CaLu3Al3Sb2O13 (R32, No. 155) | ML-r2SCAN | maximum piezoelectric strain constant in shear: 9.3 pC/N
Lu4Bi4O11 (P1, No. 1) | ML-r2SCAN | Fröhlich electron-phonon coupling parameter for holes: 3.5
ordered K0.5Li0.5F (C2/c, No. 15) | ML-r2SCAN shifted to the HSE06 gap | direct optical absorption onset E_onset at 10 μm⁻¹: 9.75 eV
Zr2Pt2In3 (C2/m, No. 12) | ML-r2SCAN | RMS Fermi velocity: 4.54 ×10⁵ m/s
UAl3 (I4/mmm, No. 139) | ML-r2SCAN | interband part of Im ε(ω) at a photon energy of 2 eV: 25.0
CaY2Th3N6 (C2/m, No. 12) | ML-r2SCAN | 633 nm reflectance: 8.2 %
Ba12In2BiAu4 (P4_2/mnm, No. 136) | ML-r2SCAN | interband part of Im ε(ω) at a photon energy of 1.25 eV: 20.2
YCu5Ag7 (Imm2, No. 44) | ML-r2SCAN | interband part of Im ε(ω) at a photon energy of 0.5 eV: 146